Machine-learning estimates, not calculations

According to surrogate HSE, the Mn_Si–Li_Si center in beta-silicon nitride has a pair binding energy for neutral pair from neutral constituents (positive = bound) of 1.79 eV.
At the ML-HSE level, the K_i–Fe_Ge center in rutile germanium dioxide shows a pair binding energy for (Fe_Ge-K_i)^{••} formed from Fe_Ge^{•} + K_i^{•} (positive = bound) of -0.08 eV.